formula	space group	system	functional	remark	result
Dion–Jacobson layered perovskite CsLaNb2O7	-	substitutional Co impurity at the Nb site	ML-r²SCAN with HSE06 band edges	further charges may be stable	E_CBM - E(0/1−) 2.4 eV
Tl2SnSb2S6	P-3	-	ML-r²SCAN+rVV10 and r²SCAN	-	infrared intensity I_IR of the strongest IR-active phonon 1812 km/mol
Y6SbP5	C2/m	-	ML-HSE06	-	estimated electronic band gap E_g with SOC included 0.0 eV
Ba2MgRh2	I-42m	-	ML-r2SCAN	-	minimum unscreened ħω_p over polarizations 2.2 eV